| crystal | theory | shortest distance across the interface [Å] |
|---|---|---|
| AuSn4 (110)/ZnO (10-10) interface | ML-r2SCAN+rVV10 | 2.2 |
| I-42m Cu2CdSnS4(001) on Fd-3m ZnAl2O4(100) | ML-r2SCAN+rVV10 | 2.0 |
| Al4C3 (0001)/Xe (100) interface | ML-r2SCAN+rVV10 | 3.7 |
| Pmc21 AlInN2(100) [wurtzite (11-20)] on P4/nmm PbBrF(001) | ML-r2SCAN+rVV10 | 2.5 |
| Si (100)/Cu3TaSe4 (100) interface | ML-r2SCAN+rVV10 | 2.3 |
| tetragonal MoO2 (101)/YN (100) interface | ML-r2SCAN+rVV10 | 2.0 |
| SrF2 (110)/WS2 (0001) interface | ML-r2SCAN+rVV10 | 3.1 |
| Hf (0001)/cubic GaN (111)A interface | ML-r2SCAN+rVV10 | 2.1 |
| PtSb (10-11)/InP (100) interface | ML-r2SCAN+rVV10 | 2.3 |
| Cu2ZnGeS4 (110)/hexagonal MoTe2 (0001) interface | ML-r2SCAN+rVV10 | 2.8 |
| Tl (0001)/ZnTiO3 (0001) interface | ML-r2SCAN+rVV10 | 2.7 |
| NbO (100)/Si (111) interface | ML-r2SCAN+rVV10 | 2.5 |
| TiSi2 (010) (Fddd)/NaTaO3 (11-20) (R3c) interface | ML-r2SCAN+rVV10 | 1.7 |
| Sn (100)/Au (111) interface | ML-r2SCAN+rVV10 | 2.7 |
| Ca (110)/Bi2Se3O10 (100) interface | ML-r2SCAN+rVV10 | 2.1 |
| HfN (100)/MgNb2O6 (100) interface | ML-r2SCAN+rVV10 | 2.0 |
| I4/mcm CuAl2(110) on R-3m AlGeTe(0001) | ML-r2SCAN+rVV10 | 3.0 |
| TiSb2 (110)/Ge2As2Te5 (0001) interface | ML-r2SCAN+rVV10 | 2.8 |
| Pm-3n W(100) on Pm-3m YMg(110), fit 2 | ML-r2SCAN+rVV10 | 2.8 |
| RbO (011)/Pb2OClF (010) interface | ML-r2SCAN+rVV10 | 3.2 |
| SrCaGe (001)/Ti3O (0001) interface, lattice match 2 | ML-r2SCAN+rVV10 | 2.7 |
| MoSi2 (001)/TiC (100) interface | ML-r2SCAN+rVV10 | 1.8 |
| I4/mcm TiSb2(112) on Pm-3m Ca3PN(110) | ML-r2SCAN+rVV10 | 1.9 |
| YOF (0001)/Ba2ZnAs2 (010) interface | ML-r2SCAN+rVV10 | 2.8 |
| P21/c TaON(100) on Fm-3m Mg2Sn(110) | ML-r2SCAN+rVV10 | 2.0 |
| KO (110)/BaSnO3 (110) interface, lattice match 2 | ML-r2SCAN+rVV10 | 2.3 |
| Mo (110)/Bi2Ti4O11 (201) interface | ML-r2SCAN+rVV10 | 2.0 |
| I4/mcm Ta2B(001) on Pm-3m CoAl(110) | ML-r2SCAN+rVV10 | 2.4 |
| Ni3C (10-14)/FePd (101) interface | ML-r2SCAN+rVV10 | 2.3 |
| Fm-3m Pt(110) on Fm-3m Mg2Sn(110), fit 2 | ML-r2SCAN+rVV10 | 2.5 |
| Fm-3m Rh(100) on F-43m GaAs(110) | ML-r2SCAN+rVV10 | 2.4 |
| C2/c Ta2O5(110) on P42/mnm SnO2(100) | ML-r2SCAN+rVV10 | 2.0 |